Surrogate-model predictions

AgCoO2(10-10) [P6_3/mmc]/AlAs(110) [F-43m] by ML-r²SCAN+rVV10 => interfacial work of separation 1.27 J/m^2
BaNb4O6(001) [P4/mmm]/NdSe(100) [Fm-3m] by ML-r²SCAN+rVV10 => interfacial work of separation 2.17 J/m^2
Cu2O(111) [Pn-3m]/MgO2H2(0001) [P-3m1] by ML-r²SCAN+rVV10 => interfacial work of separation 0.42 J/m^2
Fm-3m Co(111) on P63/mmc LaSeF(10-10) by ML-r²SCAN+rVV10 (remark: this method failed a lab check: work of separation) => interfacial work of separation 0.47 J/m^2
I4/mmm TiGa3(112) on P6/mmm BaAg5(11-21) by ML-r²SCAN+rVV10 => interfacial work of separation 1.82 J/m^2
Ti2O3(11-20) [R-3c]/Cu(110) [Fm-3m] by ML-r²SCAN+rVV10 => interfacial work of separation 1.53 J/m^2
Rh(111) [Fm-3m]/Nb21S8(110) [I4/m] by ML-r²SCAN+rVV10 => interfacial work of separation 5.22 J/m^2
P4132 Ta3Al2C(110) on I4/mmm Pt2Si(112) by ML-r²SCAN+rVV10 => interfacial work of separation 4.09 J/m^2
PdCoO2(0001) [R-3m]/RbH(110) [Fm-3m] by ML-r²SCAN+rVV10 (remark: this method failed a lab check: work of separation) => interfacial work of separation 1.72 J/m^2
TaN(10-10) [P-62m]/MgAl2O4(111) [Fd-3m] by ML-r²SCAN+rVV10 (remark: this method failed a lab check: work of separation) => interfacial work of separation 3.89 J/m^2
rock salt-type LiF(110) covered by Al3Sc(111) by ML-r²SCAN+rVV10 (remark: this method failed a lab check: a work of adhesion's change between two substrates) => interfacial work of separation 0.62 J/m^2
P63/mmc Ti3SiC2(0001) on Pm-3m ZrIr3(111) by ML-r²SCAN+rVV10 => interfacial work of separation 4.95 J/m^2
CoGa3(001) [P4_2/mnm]/CuSe2(101) [Pnnm] by ML-r²SCAN+rVV10 => interfacial work of separation 2.14 J/m^2
GaAs(100) [F-43m]/SrCeN2(10-14) [R-3m] by ML-r²SCAN+rVV10 => interfacial work of separation 1.26 J/m^2
YZn(111) [Pm-3m]/SmRh(110) [Pm-3m] by ML-r²SCAN+rVV10 => interfacial work of separation 2.54 J/m^2
Al(100) [Fm-3m]/GaP(100) [F-43m] by ML-r²SCAN+rVV10 (remark: this method failed a lab check: work of separation) => interfacial work of separation 1.54 J/m^2